# Learned estimates of DFT results for materials that may not exist (not calculations)

[ML-r2SCAN with HSE06's shift] non-crystalline Ge₁₆Te₅₂S₃₂ (remark: a learned potential made the glass; this method failed a lab check): estimated Tauc-plot optical bandgap = 0.84 eV
[ML-r2SCAN and HSE06] Cu5O2(TaO4)2 (P-1): static dielectric constant κ = 11.3
[ML-r2SCAN+rVV10] CaLuBaPSe₂ (Cmcm): elastic shear modulus = 35.1 GPa
[ML-r²SCAN] KOH·H₂O (Cmc2₁): electron effective mass = 0.48 m_0
[ML-r2SCAN+rVV10 with HSE06 band edges] SnPO₃F (P2₁/c), vanadium substitutional on Sn (remark: further charges may be stable): trap level Et − Ev (0/-) = 3.84 eV
[ML-r2SCAN with HSE06's shift] non-crystalline B₀.₅₆Si₀.₄₄O₁.₀₄₇N₀.₄₄₉ (remark: a learned potential made the glass; this method failed a lab check): estimated Tauc-plot optical bandgap = 5.37 eV
[ML-r²SCAN] Hf₂CuNaSe₅ (Cmcm): elastic shear modulus = 20.0 GPa
[ML-r²SCAN] Tm2MgGe2 (P4/mbm): plasma frequency ωp = 2.82 eV
[ML-r²SCAN] KHgO (I4/mmm): estimated VBM–CBM gap = 1.84 eV
[ML-r²SCAN] Co₄Mn₂GeP(112) slab (I4₁/amd): ΔE_O* (r2SCAN) = -0.72 eV
[ML-r²SCAN] Sc3AsO6 (P3): effective mass of holes = 2.92 m_0
[ML-HSE] RhGa₅O₆H₆F₁₂ (P1̄): estimated VBM–CBM gap = 4.12 eV
[an ML model of a learned potential] non-crystalline (SiO₂)₀.₅₂₉(La₂O₃)₀.₂₂₈(Sc₂O₃)₀.₁₄(Ta₂O₅)₀.₁₀₃: ρ = 4.88 g/cm³
[an ML model of a learned potential] non-crystalline (SiO₂)₀.₈₁₇(Y₂O₃)₀.₁₈₃: ρ = 3.13 g/cm³
[ML-HSE] MnBeS2 (P-4m2): optical dielectric constant = 5.07
[ML-r2SCAN+rVV10] bilayer of ZnAs₂O₄ (remark: this method failed a lab check): work of separation = 0.353 J/m2
[ML-r2SCAN+rVV10 with HSE06 band edges] V₂Ba₃S₇ (P6₃), antisite vanadium on the Ba sublattice (remark: further charges may be stable): trap level Et − Ev (+/0) = 0.80 eV
[an ML model of the study of adsorption in HSE06+D4 (starting from r2SCAN's structures)] Sn₅Au₂(001) slab (I4/mmm): HSE06+D4 adsorption energy of hydrogen = 0.37 eV
[an ML model of a learned potential] non-crystalline (Al₂O₃)₀.₅₆(SiO₂)₀.₄(Sc₂O₃)₀.₀₄: ρ = 2.77 g/cm³
[ML-r²SCAN] Rh₂₀HgAg₅Ti₃La (Fd3̄m), pair of Rh_Ti and Ti_Rh antisite defects, charge: 0: ΔE for site exchange of a nearby atom pair = 0.51 eV
[ML-HSE] Ag2ScAlSi4O12 (C2), neutral O vacancy, O-rich: defect formation energy = 4.89 eV
[ML-r²SCAN] Sc3GaN2 (P63/mmc) (remark: without LO-TO splitting): highest-frequency Γ mode without LO–TO splitting = 557 cm⁻¹
[ML-r2SCAN+rVV10] non-crystalline Ge₂₉Sb₂₄S₄₇ (remark: a learned potential made the glass): formation energy = -0.13 eV/atom
[ML-r2SCAN+rVV10] scandium oxide (110)–zinc(0001) interface (remark: this method failed a lab check): work of separation = 0.82 J/m2
[ML-r2SCAN with HSE06 band edges] TaLuO₄ (P2/c), antisite Ta on the Lu sublattice (remark: further charges may be stable): trap level Et − Ev (0/-) = 5.04 eV
[ML-r²SCAN] Ti (P6₃/mmc), Se at infinite dilution: solution energy E_sol (elemental solute reference) = -1.10 eV
[ML-HSE06+SOC] junction between InSb₀.₀₆₂₅P₀.₉₃₇₅ and Cd₀.₆₂₅Mg₀.₃₇₅S₀.₆₈₇₅Se₀.₁₂₅Te₀.₁₈₇₅ on InP(001) (remark: this method failed a lab check): band offset CBM(second layer) − CBM(first layer) = 0.21 eV
[ML-r2SCAN+rVV10 with HSE06 band edges] tetragonal CdZnTe₂(112) [zincblende (110)] on titanium dioxide (100) [P4₂/mnm], lattice match 2: band offset VBM(film) − VBM(substrate) = 2.79 eV
[ML-r2SCAN+U+rVV10] V₂LiTe₆Br₂₄ (Pnnm): effective mass of holes = 9.2 m_0
[ML-r²SCAN] MgSnP2 (Pmc21), (111) surface: E_vac − E_VBM = 5.35 eV
[ML-r2SCAN with HSE06 band edges] CuBSe₂ (Pna2₁), Mg substitutional on Cu (remark: further charges may be stable): trap level Et − Ev (0/-) = 2.15 eV
[ML-r2SCAN+U] Bi₆Nb₃Gd₆AsO₂₈ (C2/m), temperature: 300 K: lattice contribution to thermal conductivity in the isotopically pure limit = 1.69 W/mK